Machine-learning estimates, not calculations

1. cubic CuI (110) on top of SrBiO3 (10-1): estimated r2SCAN+rVV10 work of separation 0.67 J m⁻²
2. YbIn (110) on top of Pt2Si3 (0001): estimated r2SCAN+rVV10 work of separation 2.66 J m⁻²
3. Bi2S3 (100) on top of CuGaSe2 (101): estimated r2SCAN+rVV10 work of separation 0.33 J m⁻²
4. VRh3 (111) on top of HgF2 (100): estimated r2SCAN+rVV10 (remark: this method failed a lab check: work of separation) work of separation 2.72 J m⁻²
5. TaN (10-10) [P-6m2] on top of Cu2O (110): estimated r2SCAN+rVV10 (remark: this method failed a lab check: work of separation) work of separation 1.29 J m⁻²
6. Ba2ZnN2 (001) on top of ZnGa2O4 (100): estimated r2SCAN+rVV10 work of separation 1.95 J m⁻²
7. Sr (001)–CeO2 (111) (fluorite structure) interface: estimated r2SCAN+rVV10 (remark: this method failed a lab check: a work of adhesion's change between two substrates) work of separation 1.76 J m⁻²
8. P63/mmc Tb(0001) on Pm-3m SrTl(100): estimated r2SCAN+rVV10 work of separation 2.31 J m⁻²
9. Ca(111) on Re-ended ReB2(0001) (rhenium diboride structure): estimated r2SCAN+rVV10 (remark: this method has passed no lab check, and failed one on pairs that react) work of separation 2.42 J m⁻²
10. tetragonal GeO2 (100) on top of PbS (110): estimated r2SCAN+rVV10 work of separation 0.72 J m⁻²
11. Li2S (110) on top of SnO2 (110): estimated r2SCAN+rVV10 work of separation 0.85 J m⁻²
12. Ca (111) on top of Ba2HfS4 (110): estimated r2SCAN+rVV10 (remark: this method failed a lab check: work of separation) work of separation 1.18 J m⁻²
13. TiO (201) on top of SrCuAs (10-10): estimated r2SCAN+rVV10 (remark: this method failed a lab check: work of separation) work of separation 1.55 J m⁻²
14. Pt (100) on top of HfGeTe4 (010): estimated r2SCAN+rVV10 (remark: this method failed a lab check: work of separation) work of separation 1.44 J m⁻²
15. Pb2ZrTiO6 (110) [perovskite (100)] on top of Mg3NF3 (100): estimated r2SCAN+rVV10 work of separation 2.82 J m⁻²
16. hexagonal CuAlO2 (10-10) on top of BaMgF4 (010): estimated r2SCAN+rVV10 work of separation 0.41 J m⁻²
17. MgCu2 (110) on top of HfRu (110): estimated r2SCAN+rVV10 work of separation 3.34 J m⁻²
18. Ca2PI (10-14) on top of Li2AgSb (110): estimated r2SCAN+rVV10 work of separation 0.7 J m⁻²
19. HfB12 (111) on top of CaHCl (001): estimated r2SCAN+rVV10 (remark: this method failed a lab check: work of separation) work of separation 0.31 J m⁻²
20. monoclinic MoO2 (010) on top of LiBr (110): estimated r2SCAN+rVV10 (remark: this method failed a lab check: work of separation) work of separation 0.58 J m⁻²
21. Co2MnSn (111) on top of TaB (111): estimated r2SCAN+rVV10 work of separation 4.83 J m⁻²
22. Pd3S (111) on top of YB2 (10-11): estimated r2SCAN+rVV10 work of separation 3.3 J m⁻²
23. Cu3Au(111) on B-ended YB2(0001) (aluminium diboride structure): estimated r2SCAN+rVV10 (remark: this method has passed no lab check, and failed one on pairs that react) work of separation 3.93 J m⁻²
24. Ru2Si (010) on top of TiIr3 (110): estimated r2SCAN+rVV10 work of separation 5.21 J m⁻²
25. TiSi2 (021) [Cmcm] on top of ZrB12 (110): estimated r2SCAN+rVV10 work of separation 2.98 J m⁻²
26. AlInAs2 (100) [zincblende (110)] on top of P2O5 (100): estimated r2SCAN+rVV10 work of separation 0.27 J m⁻²
27. Ir (111)–BaO-terminated BaTiO3 (001) (cubic perovskite structure) interface: estimated r2SCAN+rVV10 (remark: this method failed a lab check: a work of adhesion's change between two substrates) work of separation 0.96 J m⁻²
28. Pb2O3 (10-1) on top of TiCoSb (110): estimated r2SCAN+rVV10 work of separation 3.68 J m⁻²
29. Ba3Nb2O8 (01-12) on top of CsO (011): estimated r2SCAN+rVV10 work of separation 0.37 J m⁻²
30. hexagonal C (0001) on top of VN (100): estimated r2SCAN+rVV10 work of separation 0.43 J m⁻²
31. Ca (001)–ZnTiO3 (0001) (ilmenite structure) interface: estimated r2SCAN+rVV10 (remark: this method failed a lab check: a work of adhesion's change between two substrates) work of separation 2.13 J m⁻²
32. CoSi (110) on top of ZnGeP2 (110): estimated r2SCAN+rVV10 (remark: this method failed a lab check: work of separation) work of separation 1.65 J m⁻²